Estimates for ideal, clean interfaces

* Ta5Si3(110) (I4/mcm) with a HfTe2(0001) (P-3m1) overlayer: ML-predicted r2SCAN+rVV10 work per unit area to separate the interface into two free surfaces 1.6 J m-2
* P63/mmc Hf2S(0001) on R-3m RbPrSe2(0001): ML-predicted r2SCAN+rVV10 (remark: this method failed a lab check: work of separation) work per unit area to separate the interface into two free surfaces 0.6 J m-2
* ZnCl2(100) (Pna2_1) with a PtSb(10-10) (P6_3/mmc) overlayer: ML-predicted r2SCAN+rVV10 (remark: this method failed a lab check: work of separation) work per unit area to separate the interface into two free surfaces 0.4 J m-2
* P-1 HfZrO4(001) [baddeleyite (001)] on Cmcm InBr(010): ML-predicted r2SCAN+rVV10 work per unit area to separate the interface into two free surfaces 0.4 J m-2
* CaCN2(11-20) (R-3m) with a KH(110) (Fm-3m) overlayer: ML-predicted r2SCAN+rVV10 work per unit area to separate the interface into two free surfaces 0.9 J m-2
* AgInSe2(101) (I-42d) with a Cu(111) (Fm-3m) overlayer: ML-predicted r2SCAN+rVV10 (remark: this method failed a lab check: work of separation) work per unit area to separate the interface into two free surfaces 1.5 J m-2
* CsN3(110) (I4/mcm) with a CaMgC2O6(21-34) (R-3) overlayer: ML-predicted r2SCAN+rVV10 work per unit area to separate the interface into two free surfaces 0.2 J m-2
* P3121 IrGe4(0001) on P-3m1 SrZn2P2(0001): ML-predicted r2SCAN+rVV10 (remark: this method failed a lab check: work of separation) work per unit area to separate the interface into two free surfaces 1.2 J m-2